{"compound": "orthorhombic AlPSZn", "space_group": "Pmc21", "method": "ML-r2SCAN meta-GGA", "hole mass [m_e]": 0.59}
{"compound": "GaAsP (18.75% P)–Si heterointerface (substrate: Ge(110))", "method": "ML-HSE06 + SOC", "remark": "this method failed a lab check", "hole barrier from the first layer into the second [eV]": 0.02}
{"compound": "trigonal H4Lu2O2Sr", "space_group": "P-3m1", "method": "ML-r2SCAN meta-GGA", "remark": "without LO-TO splitting", "highest zone-center phonon [cm⁻¹]": 1328}
{"compound": "orthorhombic Hf7ScZn8", "space_group": "Cmcm", "method": "ML-DFT (PBEsol)", "formation energy [eV per atom]": -0.23}
{"compound": "orthorhombic In5La6Sn", "space_group": "Immm", "system": "(001) facet", "method": "ML-r2SCAN meta-GGA", "work function [eV]": 3.17}
{"compound": "monoclinic CaSc2Te4", "space_group": "P2/m", "system": "(111) facet", "method": "ML-r2SCAN meta-GGA", "ionization energy [eV]": 5.11}
{"compound": "tetragonal ordered Ba0.5Ca0.5GaN", "space_group": "P4mm", "method": "ML-r2SCAN meta-GGA", "remark": "without LO-TO splitting", "highest zone-center phonon [cm⁻¹]": 666}
{"compound": "As0.14Sb0.23S0.63 glass", "method": "ML-r2SCAN+D3", "remark": "a learned potential made the glass", "formation energy [eV/atom]": -0.13}
{"compound": "triclinic Cd3Li6Se4Te4Zn2", "space_group": "P-1", "method": "ML-r2SCAN, over all directions", "electron effective mass [electron masses]": 0.213}
{"compound": "SiGe with an a-Mg0.7Er0.3O1.15 overlayer", "method": "ML-r2SCAN with hybrid band edges", "remark": "a learned potential made the glass; this method failed a lab check; 4f levels left out", "electron barrier [eV]": 1.93}
{"compound": "orthorhombic TlAgTe(001) covered by hexagonal Nb4AlC3(0001)", "method": "ML-r2SCAN+rVV10", "remark": "this method failed a lab check", "work of separation [J/m²]": 2.39}
{"compound": "monoclinic NSSr4", "space_group": "P2", "method": "ML-r2SCAN+rVV10", "predicted band gap [eV]": 0.00}
{"compound": "orthorhombic SrH2(001)/hexagonal BN(0001) interface", "method": "ML-r2SCAN+rVV10 with HSE06 band edges", "valence offset (film less substrate) [eV]": 1.93}
{"compound": "Fm-3m TiN(100) on I-42d CuBS2(101)", "method": "ML-r2SCAN+rVV10 with HSE06 band edges", "remark": "this method failed a lab check", "electron barrier [eV]": 1.32}
{"compound": "triclinic F7NaNi3", "space_group": "P-1", "method": "ML-r2SCAN meta-GGA", "electron effective mass [electron masses]": 7.7}
{"compound": "tetragonal Ag5As3Li6S16Sc2", "space_group": "P43212", "method": "ML-HSE06 hybrid DFT", "electronic permittivity": 5.50}
{"compound": "interface between Sn and GaN(000-1)", "method": "ML-r2SCAN with HSE06 band edges", "remark": "this method failed a lab check", "electron barrier [eV]": 1.10}
{"compound": "orthorhombic Ca2NO3Sb", "space_group": "Pnma", "system": "N–O exchange defect, charge: 0", "method": "ML-r2SCAN meta-GGA", "energy to exchange two nearby atoms [eV]": 2.30}
{"compound": "Zr3Cu on amorphous ZrO2", "method": "ML-r2SCAN meta-GGA", "remark": "a learned potential made the glass", "unrelaxed work of separation [J/m²]": 3.97}
{"compound": "triclinic BC39PSi39", "space_group": "P1", "method": "ML-r2SCAN meta-GGA", "formation energy [eV per atom]": -0.27}
{"compound": "Li2O(111) (antifluorite type) covered by Re(0001)", "method": "ML-r2SCAN+rVV10", "remark": "this method failed a lab check", "work of separation [J/m²]": 0.66}
{"compound": "In0.5Ga0.5P/In0.25Ga0.75As0.375Sb0.625 on InP(001)", "method": "ML-HSE06 + SOC", "remark": "this method failed a lab check", "hole barrier from the first layer into the second [eV]": -0.87}
{"compound": "tetragonal ZnF2(100) covered by cubic Fe(110), fit 4", "method": "ML-r2SCAN+rVV10 with HSE06 band edges", "remark": "this method failed a lab check", "electron barrier [eV]": 1.69}
{"compound": "tetragonal B2Co5TaVZn", "space_group": "P4/mbm", "method": "ML-r2SCAN meta-GGA", "phonon-limited resistivity at 300 K [μΩ cm]": 52}
{"compound": "Y3Pd7PtRh2Pb3", "space_group": "P1", "method": "ML-r2SCAN meta-GGA", "shear modulus [GPa]": 33.3}
{"compound": "tetragonal Hf2NPtV", "space_group": "P4/mmm", "system": "(102) facet", "method": "ML-r2SCAN meta-GGA", "adsorption energy of NH3 by r2SCAN [eV]": -1.34}
{"compound": "monolayer BiOCl supported on CoSi2(111)", "method": "ML-r2SCAN+rVV10", "unrelaxed work of separation [J/m²]": 0.26}
{"compound": "Sc3ZrN4", "space_group": "Pm", "method": "ML-r2SCAN meta-GGA", "shear modulus [GPa]": 168}
{"compound": "tetragonal CoGa2Ir2NiTi2", "space_group": "P-4m2", "method": "ML-r2SCAN meta-GGA", "shear modulus [GPa]": 65}
{"compound": "rhombohedral Ni2Se3Ta", "space_group": "R3", "system": "Ni–Ta exchange defect, charge: 0", "method": "ML-r2SCAN meta-GGA", "energy to exchange two nearby atoms [eV]": 2.26}
{"compound": "triclinic Ge2P2Zn", "space_group": "P1", "system": "(10-1) facet, from the bulk band edges", "method": "ML-HSE06 hybrid DFT", "ionization energy [eV]": 5.03}
{"compound": "interface between YIr and Si(110)", "method": "ML-r2SCAN with HSE06 band edges", "remark": "this method failed a lab check", "electron barrier [eV]": 0.41}